Estimates, from a fitted model

ML-estimated lattice constant c [ångströms]
Nb2RbTe2 (P-3m1) | 11.2
TbMn0.06Fe0.94AsO (P4/nmm) | 9.0
V5Ge2Au (I4/mcm) | 5.5
Yb2CoPt2 (P42/mnm) | 4.97
NbGeOs (P-62m) | 3.77
CaCu2(BO3)2 (I-42m) | 6.7
SmMnPb (P-62m) | 5.6
Cd0.98Fe0.02Sb2 (P6/mmm) | 4.49
HBrO3 (R3m) | 7.9
AlBiPd (P4/nmm) | 6.3
LaMn0.8742Co0.0558Sb2 (P4/nmm) | 11.7
Sr3LiRu2O9 (P63/mmc) | 14.9
La4Si2Se3O7 (I41/amd) | 11.2
NaTa6PbCl18 (P-31c) | 18.3
K2Mg2Na4O5 (P42/mnm) | 8.1
LaHSe (P63/mmc) | 7.8
Ho6Sb2Ru (P-62m) | 4.83
Sr5Ni15O4 (P63/mmc) | 12.0
ErGe2V2 (I4/mmm) | 11.9
BaAl2Bi2O7 (R32) | 15.8
LuNi3B2 (P6/mmm) | 4.25
LaHf (P63/mmc) | 9.2
Ca3Mn1.1Ni0.9O6 (R-3c) | 10.7
Y8H15C3BrO25 (P63) | 4.96
Lu2Ge2Ru4W (I4/mmm) | 6.0
Hf3Si2Rh5 (P4/mbm) | 3.70
Sr3Cr2WO9 (P-62c) | 10.4
Br2.18Cs3I6.82Sb2 (P-3m1) | 10.0
W0.95Mo0.05C (P-6m2) | 3.69
K0.5La0.5O2 (I4/mmm) | 9.8
Ce0.04Y0.96Ni3 (R-3m) | 27.7
Cs4SrGe3Se9 (R3) | 13.0